These notes report only estimates from a machine-learned model of what the named methods would give, not calculations or measurements. Some random noise has been added.

Here the solute segregation energy (energy with the dopant at its preferred interface site less that with it in the semiconductor) for a substitutional Mg atom at the interface between ZrVSi and Ge(110) (remark: an idealized interface) is given by estimated r2SCAN as -2.0 eV.
The estimated HSE06 data give the pair binding energy (energy of the isolated neutral defects minus that of the neutral pair) for Co occupying one Si site immediately neighbouring the Si vacancy in SiC (F-43m) as 1.0 eV.
The value we adopt for the estimated r2SCAN interfacial work of separation (both surfaces relaxed, impurity retained by the one that binds it more strongly) of MnP-type NiGe(111) coated with TiAl(101), with C at 0.67 monolayer coverage at the boundary (remark: not checked against measurements) is 1.9 J/m².
System: a vacancy whose nearest neighbours include one P and two Se in Ge (Fd-3m) (remark: all defects neutral); functional: estimated HSE06; overall binding energy: 5.9 eV.
Turning to the Bi(0001)/WO3(001) (monoclinic tungsten trioxide structure) interface with S at 1.67 monolayer coverage (remark: not checked against measurements), the estimated r2SCAN separation energy per unit area (after relaxation, impurity kept on the side that minimizes the energy) amounts to about 0.0 J/m².
The value we adopt for the estimated HSE06 defect-pair binding energy (all species neutral, positive for attraction) of interstitial Mn as a nearest neighbour of one Co atom in an interstitial position in Al2O3 (C2/m) is 2.47 eV.
